Estimated by a model fitted to DFT

formula  method  remark  work of separation [J/m²]
tetragonal Cu₂S (101) with an orthorhombic BaMgF₄ (010) overlayer  surrogate r2SCAN+rVV10  -  0.37
body-centered cubic Li (110) with a fcc Cu (111) overlayer  surrogate r2SCAN+rVV10  -  2.07
Ga (010)/BaO-terminated BaZrO₃ (001)  surrogate r2SCAN+rVV10  this method failed a lab check: a work of adhesion's change between two substrates  0.83
hexagonal CdSe (112̄0) with a tetragonal TaP (001) overlayer  surrogate r2SCAN+rVV10  this method failed a lab check: work of separation  2.38
Ce (111)/YF₃ (111)  surrogate r2SCAN+rVV10  this method failed a lab check: a work of adhesion's change between two substrates  1.09
B2 TmTl (110) with a cubic Ir (110) overlayer  surrogate r2SCAN+rVV10  -  4.55
Pm-3m Ni3Si(110) on Fm-3m Ni(100)  surrogate r2SCAN+rVV10  -  4.89
P63mc CdSe(10-10) on P-3m1 MgAl2C2(10-11)  surrogate r2SCAN+rVV10  -  0.67
P63/mmc NiSb(10-10) on P21 HfZrO4(10-2) [ferroelectric hafnia (210)]  surrogate r2SCAN+rVV10  this method failed a lab check: work of separation  0.61
tetragonal AgLaOS (001) with a Pu2C3-type Y₂C₃ (110) overlayer  surrogate r2SCAN+rVV10  this method failed a lab check: work of separation  2.32
hexagonal Ru (101̄0) with a tetragonal CoPt (001) overlayer  surrogate r2SCAN+rVV10  -  5.13
P63/mmc Ru(0001) on Im-3m K(111)  surrogate r2SCAN+rVV10  -  1.3